Within ML-r2SCAN, ZrPdV6 (space group No. 200) is found to have a bare plasma frequency ωpl of 2.5 eV.